Compound & Space group & Theory & Result \\
\hline
LiHf7B14C2 & C2 & ML-r²SCAN & direction-averaged coefficient of linear thermal expansion (CLTE) at 300 K 6 ppm/°C \\
rhombohedral MnAl2As3 & R3m & ML-r²SCAN, quasi-harmonic to first order & mean linear thermal expansion coefficient at 300 K from r2SCAN 5 ppm/°C \\
NdZnAsO & P4/nmm & ML-r²SCAN & direction-averaged coefficient of linear thermal expansion (CLTE) at 300 K 12 ppm/°C \\
Ca11HfV6O25 & P31m & ML-r²SCAN, quasi-harmonic to first order & mean linear thermal expansion coefficient at 300 K from r2SCAN 8 ppm/°C \\
monoclinic ordered Zn0.75Cd0.25SiSe3 & C2/m & ML-r²SCAN & direction-averaged coefficient of linear thermal expansion (CLTE) at 300 K 12 ppm/°C \\
LiCoVO4 & C2/c & ML-r²SCAN, quasi-harmonic to first order & mean linear thermal expansion coefficient at 300 K from r2SCAN 12 ppm/°C \\
rhombohedral Au12TlSn6 & R-3 & ML-r²SCAN, quasi-harmonic to first order & mean linear thermal expansion coefficient at 300 K from r2SCAN 18 ppm/°C \\
BaSrCaAg & P4mm & ML-r²SCAN & direction-averaged coefficient of linear thermal expansion (CLTE) at 300 K 19 ppm/°C \\
triclinic Fr4WO5 & P-1 & ML-r²SCAN, quasi-harmonic to first order & mean linear thermal expansion coefficient at 300 K from r2SCAN 24 ppm/°C \\
orthorhombic WNiOs & Pnma & ML-r²SCAN, quasi-harmonic to first order & mean linear thermal expansion coefficient at 300 K from r2SCAN 6 ppm/°C \\
orthorhombic HfVIr & Imma & ML-r²SCAN & direction-averaged coefficient of linear thermal expansion (CLTE) at 300 K 6 ppm/°C \\
rhombohedral GaBO3 & R-3c & ML-r²SCAN, quasi-harmonic to first order & mean linear thermal expansion coefficient at 300 K from r2SCAN 6 ppm/°C \\
Lu8Zn2SiC6 & Pmc21 & ML-r²SCAN, quasi-harmonic to first order & mean linear thermal expansion coefficient at 300 K from r2SCAN 8 ppm/°C \\
YIn11N12 & P3m1 & ML-r²SCAN & direction-averaged coefficient of linear thermal expansion (CLTE) at 300 K 4 ppm/°C \\
tetragonal CaNi2Ge2 & I4/mmm & ML-r²SCAN & direction-averaged coefficient of linear thermal expansion (CLTE) at 300 K 14 ppm/°C \\
monoclinic Li6Ca5LaTa2GaO16 & P21 & ML-r²SCAN, quasi-harmonic to first order & mean linear thermal expansion coefficient at 300 K from r2SCAN 13 ppm/°C \\